Neural-network predictions for materials that may not exist (not simulated directly).

formula & symmetry & case & method & percentage share of four-phonon interactions in the scattering of heat-conducting phonons \\
\hline
Sr2NiO3 & Pmmn & at 300 K & ML-r²SCAN+U & 6.2 \\
Mg1 N3 P1 Si2 Zn1 & C2, #5 & at 300 K & ML-DFT-r2SCAN & 3.15 \\
Ac2 O4 Zn1 & Imma, #74 & at 300 K & ML-DFT-r2SCAN & 15.4 \\
SbTeBr3 & C2/m & at 300 K & ML-r²SCAN+rVV10 & 16.9 \\